Surrogate-model predictions

{"compound": "film of tetragonal Hf5Te4(100) on CsCl-type TmTl(110)", "method": "surrogate r2SCAN+rVV10", "work of separation [J m-2]": 1.25}
{"compound": "film of orthorhombic Ag2BaSnS4(010) on TiO2(101) (I4_1/amd)", "method": "surrogate r2SCAN+rVV10", "work of separation [J m-2]": 0.33}
{"compound": "film of tetragonal TiAl(110) on tetragonal VNi3(101)", "method": "surrogate r2SCAN+rVV10", "work of separation [J m-2]": 4.58}
{"compound": "film of cubic Ir(110) on cubic CaO(100)", "method": "surrogate r2SCAN+rVV10", "remark": "this method failed a lab check: work of separation", "work of separation [J m-2]": 1.22}